At the ML-r²SCAN with HSE06 band edges level, a Sn_Bi center in Ti3Ni4Bi4 in I-42m (at the defect's most favorable μ limit) (remark: further charges may be stable) shows a formation energy in the 0 charge state with the Fermi level at the valence band maximum of 0.5 eV.

At the ML-r²SCAN+U level, GaMn2V4O12 in P-1 shows a longitudinal speed of sound of 6.7 km s⁻¹.

At the ML-r²SCAN shifted to the HSE06 gap level, BaLaAg2RuF12 in C2/c shows an estimated excess of the optical onset over the energy gap of 0.01 eV.

According to ML-r²SCAN+rVV10 shifted to the HSE06 gap, RePF4 in C2/c has a real refractive index (589 nm) of 2.1.